Estimates from a network trained on simulations for materials that may not exist (not simulated directly)

Task: estimate the ML-r²SCAN result for a (001) slab of K4NiO12W3 (P-1).
Answer: ionization potential 5.54 eV

Task: estimate the ML-GW (G0W0@r2SCAN) result for BiNaRb2Se4 (I-42m).
Answer: estimated bandgap energy 2.38 eV